Estimates from a network trained on simulations for known or invented materials (not simulated directly)

YCo5 on 6H-SiC(0001) by ML-DFT (r2SCAN) -> interfacial energy σ 1.8 J/m2
PdSn/diamond(001) Schottky contact by ML-DFT (r2SCAN) -> interfacial energy σ 4.7 J/m2